According to ML-r2SCAN+rVV10, averaged at 300 K, NiZn4O5 (P3m1) has a mean hole effective mass m_h* of 3.3 m_e.
According to ML-r2SCAN+rVV10, RbSiAsSeS4 (P2_1/m) has an effective mass of holes of 2.61 m_e.
At the ML-r2SCAN+rVV10 level, C9H10Cl2CuN2 (P-1) shows an effective mass of holes of 15.9 m_e.
At the ML-HSE06 level, Ba5In4Sb6 (P2_1/m) shows an effective mass of holes of 0.44 m_e.
At the ML-r²SCAN level, CrTlRuO6 (P4_2nm) shows an effective mass of holes of 2.89 m_e.
According to ML-r²SCAN, NaCaHf2F11 (I4_1/a) has an effective mass of holes of 14.6 m_e.
At the ML-r²SCAN level, LiPr2O4 (I-42d) shows an effective mass of holes of 4.5 m_e.
At the ML-r²SCAN level, InGaAl2S6 (C2/c) shows an effective mass of holes of 1.61 m_e.
According to ML-r²SCAN, KLi3ThO4 (P2_1/m) has an effective mass of holes of 2.93 m_e.
At the ML-r2SCAN+rVV10 level, TlEuCl3 (Cmcm) shows an effective mass of holes of 38 m_e.
According to ML-r2SCAN+U, cobalt(II) hexafluoroantimonate (P-1) has an effective mass of holes of 43 m_e.
At the ML-r²SCAN level, ErMg3H11Ir2 (Cm) shows an effective mass of holes of 1.28 m_e.